Surrogate-model predictions

Compound	Symmetry	System	Theory	E_bind (Ge(C)× + Ti(C)× → (Ge(C)–Ti(C))×, isolated defects minus complex) [eV]
C	Fd3̄m	(Ge(C) + Ti(C)) complex	ML-predicted HSE06	-1.75